These calculated values have been blurred a little, so none is exact.

Our approximate r2SCAN estimate of the metastable trap level E$_t$ − E$_v$ (2+/+) for a vacancy–tantalum defect pair (Vac$_\text{O}$–Ta$_\text{Sn}$) in rutile tin(IV) oxide (#136) is 1.6 eV.
With approximate r2SCAN, the partitioning energy (bulk Si minus bulk Si$_{0.75}$Ge$_{0.25}$) for Zn_Ge or Zn_Si at the interface between Si and the Si$_{0.75}$Ge$_{0.25}$(001) substrate (impurity sheet density 1.66×10¹⁴ cm⁻²) (remark: the alloy is an ordered stand-in) is about 0.12 eV.
The predicted metastable trap depth E$_c$ − E$_t$ (2+/+) for C on O's site next to W on Hf's site in monoclinic HfO2 (P21/c) (remark: C_O–W_Hf can rearrange into a lower defect), using approximate HSE06, is about 3.09 eV.
The value we adopt for the approximate r2SCAN energy barrier for migration within the (0 0 1) plane of diffusion of interstitial titanium in tungsten(IV) sulfide (WS$_2$) (#194, bulk 2H, 1+ charge state, unpaired electrons: 3) is about 0.62 eV.
